# Neural-network predictions for possibly hypothetical materials (not simulated directly)

La0.5Y0.5Al0.5Sc0.5O3/KNbO3 on Ba0.5Pb0.5Sn0.5Ti0.5O3(001) by an ML model of a dielectric-dependent hybrid+SOC (remark: this method failed a lab check) => valence band offset of La<sub>0.5</sub>Y<sub>0.5</sub>Al<sub>0.5</sub>Sc<sub>0.5</sub>O<sub>3</sub> with respect to KNbO<sub>3</sub> -0.24 eV
Ge1 P2 Sr5 (101) (#14) by ML-r²SCAN+rVV10 => surface energy σ 0.70 J m⁻²
intermetallic Ba<sub>8</sub>Sn<sub>2</sub>Bi (#12) by ML-r²SCAN+rVV10 => shear modulus μ 9.9 GPa
C1 Ge1 Th1 V2 (#63) by ML-DFT-PBEsol => formation enthalpy -0.55 eV per atom